Compound  Symmetry  Case  Method  Remark  Result
Rb2SO3(SeO3)  Pnma, no. 62  -  ML-DFT (r2SCAN)  -  bulk over shear modulus 2.1
LiPr4IrO8  Cmmm, no. 65  T = 300 K  ML-DFT (r2SCAN)  -  lattice thermal conductivity in 100 nm grains 2.8 W/(m K)
Cu2Ag4Zn5  P2/m, no. 10  -  ML-DFT (r2SCAN)  -  interband ε2 (2 eV) 14
C5H6AgNO3  P2_1/c, no. 14  -  ML-r²SCAN+rVV10 and r²SCAN  -  electron polaron mass 6 m_e
magnesium selenide  F-43m, no. 216  Se-site Bi, in the growth limit that most favours this defect  ML-r²SCAN+rVV10 with HSE06 band edges  further charges may be stable  formation energy with Fermi level at valence band top (charge -1) 4.2 eV
CaOsIrB2  I-4m2, no. 119  -  ML-DFT (r2SCAN)  -  interband ε2 (5 eV) 7.9
LaNi3O6  C2/m, no. 12  -  ML-r²SCAN+U shifted to the HSE06 gap  -  efficiency of an ideal solar cell 0.5 μm thick by direct absorption 14 %
Rh (001) on an O-ended PtCoO2 (0001) substrate  -  -  ML-r²SCAN+rVV10  -  spacing 1.9 Å
Ba2Cd4P2H5Pd14Rh2  Pmmn, no. 59  -  ML-DFT (r2SCAN)  -  interband ε2 (2 eV) 17
Ta2Nb5V4  C2/m, no. 12  -  ML-DFT (r2SCAN)  -  interband ε2 (1.25 eV) 33
CoTa3S6  P6322  -  ML-DFT (r2SCAN)  -  Poisson ratio 0.21
chromium gallium carbide  P6_3/mmc, no. 194  neutral missing C atom, C-rich chemical potentials  ML-DFT (r2SCAN)  -  unrelaxed formation energy 1.5 eV